Estimated by a model fitted to DFT

{"compound": "monoclinic HfO2", "system": "first-neighbour pair formed by one N atom in an interstitial position and Lu at a site normally held by Hf", "method": "surrogate HSE06", "remark": "shallow levels aren't counted", "energy of the -1/-2 transition above the valence band top [eV]": 2.87}
{"compound": "cubic Sc2O3", "space_group": "Ia-3", "system": "interstitial Co immediately neighbouring substitutional Sn on the Sc site", "method": "estimated HSE06", "remark": "shallow levels aren't counted", "thermodynamic -1/-2 level above the valence band [eV]": 5.4}
{"compound": "h-BN", "space_group": "P63/mmc", "system": "complex of one Cr atom in an interstitial position and a vacant N site at nearest-neighbour separation", "method": "ML-HSE06", "binding energy (attraction positive) for v_N(0) + Cr_i(0) → v_N–Cr_i(0) [eV]": 4.11}
{"compound": "bixbyite Y2O3", "system": "Te_O bound to a nearest-neighbour O vacancy, q = 0", "method": "surrogate HSE06", "migration barrier [eV]": 3.23}
{"compound": "MgO", "space_group": "Fm-3m", "system": "Sr on the Mg site paired with a Mg vacancy [-2], rock-salt", "method": "surrogate HSE06", "migration barrier [eV]": 2.49}
{"compound": "monoclinic ZrO2", "system": "interstitial H paired with an extra, interstitial Ni atom", "method": "ML-predicted HSE06", "binding energy for H_i(+1) + Ni_i(+1) → H_i–Ni_i(+2) [eV]": -0.06}
{"compound": "α-quartz SiO2", "system": "N on O's site next to interstitial Cu", "method": "ML-HSE06", "binding energy for N_O(0) + Cu_i(+1) → N_O–Cu_i(+1) [eV]": 1.33}
{"compound": "tetragonal SrTiO3", "space_group": "I4/mcm", "system": "nearest-neighbour configuration of one In atom in place of a host Ti atom and Cu occupying one Ti site", "method": "estimated HSE06", "binding energy (positive if they attract) (Fermi level at mid-gap) [eV]": -0.13}
{"compound": "silicon", "system": "S at a Si site beside B replacing a Si atom", "method": "ML-estimated HSE06", "remark": "shallow levels aren't counted", "transition level above valence band (+1/0) [eV]": 0.84}
{"compound": "3C-SiC", "system": "Al_C-Be_Si pair", "method": "ML-estimated HSE06", "fixed-charge binding energy for Al_C(0) + Be_Si(-1) → Al_C–Be_Si(-1) [eV]": 2.34}
{"compound": "InGaZnO4", "space_group": "P2/m", "system": "W on Ga's site next to interstitial Co, an ordered alloy", "method": "estimated HSE06", "energy lowering upon pairing, W_Ga(+2) + Co_i(+1) → W_Ga–Co_i(+3) [eV]": -0.63}
{"compound": "hafnon, HfSiO4", "system": "single P atom replacing Hf with a single Sc atom replacing Si as its nearest neighbour", "method": "estimated HSE06", "remark": "shallow levels aren't counted", "transition level for 0/-2 relative to the VBM [eV]": 4.91}
{"compound": "wurtzite AlN", "space_group": "P63mc", "system": "Zr at a site normally held by Al adjacent to the Be_i defect", "method": "ML-predicted HSE06", "remark": "shallow levels aren't counted", "transition level above valence band (+1/0) [eV]": 4.37}
{"compound": "GeO2", "space_group": "P42/mnm", "system": "interstitial C atoms [+2], rutile", "method": "ML-predicted r2SCAN", "migration energy [eV]": 1.5}
{"compound": "C", "space_group": "Fd-3m", "system": "F atom at an interstitial site beside Zn in place of one C atom", "method": "estimated HSE06", "remark": "shallow levels aren't counted", "thermodynamic -1/-2 level above the valence band [eV]": 3.51}
{"compound": "germanium", "system": "single In atom replacing Ge immediately neighbouring one Si atom in place of a host Ge atom", "method": "surrogate HSE06", "equilibrium binding energy at the valence band's top [eV]": 0}
{"compound": "cuprite Cu2O", "system": "C_O-Re_Cu pair", "method": "ML-estimated HSE06", "remark": "shallow levels aren't counted", "transition level for +1/0 relative to the VBM [eV]": 0.62}
{"compound": "Si2N2O", "space_group": "Cmc21", "system": "complex of an Al_Si substitution and Zr in place of one Si atom", "method": "ML-estimated HSE06", "reaction energy gain for Al_Si(-1) + Zr_Si(0) → Al_Si–Zr_Si(-1) [eV]": 0.05}
{"compound": "fluorite CaF2", "system": "Se_F-Sr_Ca pair", "method": "ML-HSE06", "fixed-charge binding energy for Se_F(+1) + Sr_Ca(0) → Se_F–Sr_Ca(+1) [eV]": 0.4}
{"compound": "bixbyite In2O3", "system": "vacant In site as a nearest neighbour of the Ni interstitial", "method": "ML-predicted HSE06", "fixed-charge binding energy for v_In(0) + Ni_i(+1) → v_In–Ni_i(+1) [eV]": 2.64}
{"compound": "β-Si3N4", "system": "nearest-neighbor pair of a Mg atom occupying a Si site and C in place of one N atom", "method": "ML-HSE06", "binding energy for all-neutral constituents [eV]": 1.87}
{"compound": "zinc-blende InP", "space_group": "F-43m", "system": "Sr at a site normally held by In as a nearest neighbour of As occupying one In site", "method": "ML-predicted HSE06", "binding energy of the neutral pair [eV]": 1.53}
{"compound": "wurtzite GaN", "space_group": "P63mc", "system": "nearest-neighbour configuration of the O interstitial and the N interstitial", "method": "surrogate HSE06", "equilibrium binding energy at the valence band's top [eV]": 1.35}
{"compound": "YOF", "space_group": "R-3m", "system": "vanadium hopping between interstitial positions, rhombohedral, 3+ charge state", "method": "ML-r²SCAN", "migration barrier [eV]": 1.66}